Neither calculated nor measured, every value below is a machine-learned model's estimate of what the named method would find. Some random noise has been added.

Method: ML-estimated DFT (r2SCAN); property: relaxed separation work (lower of the values for leaving the impurity on the film or on the substrate); structure: W (110) on Ta-ended tungsten carbide-type TaN (0001) with C at a coverage of 0.57 ML where the two meet (remark: not checked against measurements); value: 6.3 J m⁻².
Evaluating the relaxed work of adhesion for the In (101)/YAlO3 (100) boundary decorated with N at 0.45 monolayer coverage (remark: this method failed a lab check: a work of adhesion's change between two substrates) with ML-estimated r²SCAN+rVV10 gives 0.9 J m⁻².
With the ML-estimated DFT (r2SCAN) functional, the impurity-modified work of separation for TiAl (101) in contact with Hf-ended SrHfO3 (101) across an interface containing a sheet density of 1.4e15 Zr atoms per cm² (remark: not checked against measurements) works out to 1.9 J m⁻².
In ML-estimated DFT (r2SCAN), the work of separation (relaxed separated slabs minus the joined interface, per unit area, with the impurity on its preferred side) associated with a layer of Au (111) on a substrate of Re-ended ReB2 (0001) with Al at an areal density of 9.8 nm^-2 sandwiched between them (remark: not checked against measurements) is 2.86 J m⁻².
According to ML-estimated DFT (r2SCAN), the impurity-modified work of separation for an overlayer of RuAl (110) on YOF (0001) with 4.0e14 atoms/cm² of H at the buried interface (remark: not checked against measurements) equals 0.2 J m⁻².
With exchange and correlation described by ML-estimated r²SCAN+rVV10, the relaxed adhesion energy (work per area to split the interface, minimized over which surface keeps the impurity) for a layer of Cr (110) on a substrate of Zr-ended Zr2SnC (0001) with 1.2e15 atoms/cm² of F sandwiched between them (remark: this method has passed no lab check, and failed one on pairs that react) is 0.8 J m⁻².
Property: separation energy per unit area (after relaxation, impurity kept on the side that minimizes the energy); system: the Tl (0001)/Si2N2O (110) interface after the addition of 3.0e14 atoms/cm² of O (remark: not checked against measurements); ML-estimated DFT (r2SCAN) value: 1.9 J m⁻².
